Estimates, from a fitted model

Columns: ML-estimated lattice constant a [angstroms]; ML-estimated polycrystalline bulk modulus [GPa]
CuNi1.1Pd3.9P [P4/mmm]: 3.748, 170
cubic Bi7Co8Sm21N12 [Fm-3m, no. 225]: 7.16, 100
trigonal MgLuAs2Ag [P-3m1, no. 164]: 4.278, 64
tetragonal Ni4YGe4 [P42/n, no. 86]: 7.89, 140
tetragonal Gd2LiSi2 [P4/mbm, no. 127]: 7.59, 69
trigonal Nb2CoCaNa2O8 [P-3m1, no. 164]: 5.233, 110
hexagonal Ta0.42Ti2.58AlC2 [P63/mmc, no. 194]: 3.129, 170
tetragonal Ca0.23Sm1.77CoO4 [I4/mmm, no. 139]: 4.686, 150
IrIn2.9Ge0.1 [P42/mnm]: 8.05, 100
hexagonal Nb3Rb3Ge2O13 [P-62m, no. 189]: 9.47, 100
KEuSe2 [P63/mmc]: 4.286, 37
MgZrAu2 [P4/nmm]: 6.157, 120
tetragonal AgCsS2 [I41/amd, no. 141]: 7.83, 17
rhombohedral LaSeCl [R-3m, no. 166]: 4.894, 58
Ba3BiP0.564N0.376O0.04 [P63/mmc]: 9.07, 29
rhombohedral W2Ag3Li3O6F6 [R-3, no. 148]: 5.431, 59
tetragonal Fe4CeB4 [P42/nmc, no. 137]: 6.057, 200
hexagonal Zr0.9Fe5.4Ga0.6Sn6 [P6/mmm, no. 191]: 5.468, 120
Mn3Ni0.85Co0.15N0.87 [Pm-3m]: 3.852, 130
rhombohedral MnAsSSe2 [R-3, no. 148]: 6.204, 32
Ti2FeCo [Pm-3m]: 3.565, 160
tetragonal CaCo1.235Ir0.665P0.4As1.6 [I4/mmm, no. 139]: 4.087, 90
tetragonal NbRb2H4Se6 [I4/mmm, no. 139]: 10.35, 12
GdCu3.1Ga8.9 [I4/mmm]: 8.12, 90